Estimates from a network trained on simulations for materials that may not exist (not first-principles results)

Ta3Ti7Si6TcB2 [Amm2] | ML-r2SCAN | estimated energy gap 0.00 eV
HfPN3 [C2/c] | ML-r2SCANh (remark: without LO-TO splitting) | ω_max(Γ) 1136 1/cm
Ba3Ag4Sn4 [Immm] | ML-r2SCAN | B_0 45.8 GPa
amorphous La72Lu28 oxynitride with 26% N | ML-r2SCAN (remark: a learned potential made the glass) | low-frequency dielectric constant 24.5
SrNiSi3 [Cmmm], (131) surface plane | ML-r2SCAN | E_ads of CO (r2SCAN) -1.77 eV
Fe3Bi on a-HfO2 | ML-r2SCAN (remark: a learned potential made the glass; this method failed a lab check) | gate electrode EWF 4.34 eV
CsAlSn4Ge [Fdd2], (010) surface plane | ML-r2SCAN | surface energy per unit area 0.42 J/m²
ordered Mg0.4Cd0.2Zn0.4Te [I-4m2], substitutional Li on the Zn site | ML-r2SCAN+rVV10 with HSE06 band edges (remark: further charges may be stable) | (0/-) defect level above the top of the valence band 0.15 eV
Pmmn Cu3Sn(001) on Cmc21 Si2N2O(110) | ML-r2SCAN+rVV10 (remark: this method failed a lab check) | W_sep 1.33 J/m²
CrMn2O4 [C2/c], (110) surface plane, from the bulk band edges | ML-r2SCAN | E_vac − E_VBM 4.39 eV
RbH(100)/ZrS2(0001) | ML-r2SCAN+rVV10 with HSE06 band edges | valence-band offset (film minus the substrate) 1.01 eV
BaFe3(SO4)3 [Imma] | ML-r2SCAN+U and HSE06 | high-frequency dielectric constant 2.98
Pt(111) on S-ended Ti2SC(0001) (211 MAX structure) | ML-r2SCAN+rVV10 (remark: this method failed a lab check) | W_sep 1.95 J/m²
PdAg3Ni8 [P-1] | ML-r2SCAN | ω_p 5.09 eV
Nd5AsSe4 [Immm], (103) surface plane | ML-r2SCAN | work function 2.64 eV
BFeO3 [Pnma], (001) surface plane, from the bulk band edges | ML-r2SCAN+U | E_vac − E_VBM 7.51 eV
junction between Ge and Si1−xGex (x = 0.40625), coherently strained to (110)-oriented Ge | ML-HSE06 with spin–orbit coupling (remark: this method failed a lab check) | conduction-band offset (second layer minus the first layer) -0.20 eV
AlC [R-3m] | ML-r2SCAN | r2SCAN electronic dielectric constant 7.49
Fd-3m LuIr2(111) on P63/mmc Ru(0001) | ML-r2SCAN+rVV10 (remark: this method failed a lab check) | W_sep 4.88 J/m²
2L-Nb2CuTe4 | ML-r2SCAN+rVV10 (remark: this method failed a lab check) | work of separation W_sep 0.414 J/m²
a-(In2O3)0.375(ZnO)0.438(Ta2O5)0.102(La2O3)0.086 | ML-r2SCAN+rVV10 (remark: a learned potential made the glass) | density 6.84 g/cc
Zr3Ti12Ni18Ge [Cmmm] | ML-r2SCAN | estimated energy gap 0.00 eV
junction between Ba0.5Sr0.5Ti0.5Ge0.5O3 and NaNbO3, coherently strained to (001)-oriented SrTiO3 | an ML model of a dielectric-dependent hybrid with spin–orbit coupling (remark: this method failed a lab check) | conduction-band offset (second layer minus the first layer) -1.34 eV
ordered Cu3Al0.875Ga0.125 [Fm-3m], (110) surface plane | ML-r2SCAN | surface energy per unit area 1.60 J/m²
C10H6CrO5 [P-1] | ML-r2SCAN (remark: without LO-TO splitting) | ω_max(Γ) 3054 1/cm
SrAgTeF [P4/nmm] | ML-r2SCAN | high-frequency dielectric constant 5.74
a-Si0.66Ba0.18Al0.16O0.475N0.844 | ML-r2SCAN+rVV10 (remark: a learned potential made the glass) | density 3.54 g/cc
amorphous Y18Se82 | ML-r2SCAN (remark: a learned potential made the glass) | low-frequency dielectric constant 12.9
InO(OH) [Pmn21] | ML-r2SCAN | CBM effective mass 0.261 m0
Y5Sc2Ta3Rh4C [I-42m] | ML-r2SCAN | B_0 109 GPa
junction between PbTiO3 and KNbO3, coherently strained to (001)-oriented GdScO3 | an ML model of a dielectric-dependent hybrid with spin–orbit coupling (remark: this method failed a lab check) | valence-band offset (first layer minus the second layer) 1.01 eV
a-Si18C69N13 (at.%, 2.592 g/cc) | ML-r2SCAN+rVV10 (remark: a learned potential made the glass) | Young's modulus (Y) 260 GPa